Note that the room-temperature ML-estimated average atomic volume of Ba2Cu2S5U is 23.5 Å³.